{"compound": "ScPd4Ag3", "space_group": "I4/mmm", "system": "(001) surface", "method": "ML-r²SCAN", "work function [eV]": 4.38}
{"compound": "SrPt₂Ge₂", "space_group": "#14", "system": "(302) slab", "method": "ML-r²SCAN+rVV10", "work function [eV]": 3.88}
{"compound": "Zr₄PdIn", "space_group": "#97", "system": "(112) slab", "method": "ML-r²SCAN", "work function [eV]": 3.80}
{"compound": "IrSn₂Sb₃", "space_group": "#9", "system": "(010) slab", "method": "ML-r²SCAN+rVV10", "work function [eV]": 4.56}